Neural-network predictions for known or invented materials (not calculations):

When ZnSrGeSe₄ (No. 40) is calculated with ML-r2SCAN+rVV10, the hole mass is 0.88 m0.
We ran ML-r2SCAN+rVV10 on CsRbNaBi (P-3m1) and found that its hole mass is 2.73 m0.